# Predictions of a model fitted to DFT for materials that may not exist

We ran ML-r²SCAN+rVV10 on amorphous Si41Ta36Ti15Zn8 oxide (remark: a learned potential made the glass) and found that its formation energy relative to the pure elements is -2.9 eV/atom.

When amorphous Al61Bi39 oxide is calculated with ML-r²SCAN+rVV10 (remark: a learned potential made the glass), the formation energy relative to the pure elements is -2.5 eV/atom.

When amorphous 66.7PbO–25.8TeO<sub>2</sub>–7.5La<sub>2</sub>O<sub>3</sub> (mol%) is calculated with ML-r²SCAN+rVV10 (remark: a learned potential made the glass), the formation energy relative to the pure elements is -1.6 eV/atom.

When amorphous In79Al11W10 oxide is calculated with ML-r²SCAN+rVV10 (remark: a learned potential made the glass), the formation energy relative to the pure elements is -2.0 eV/atom.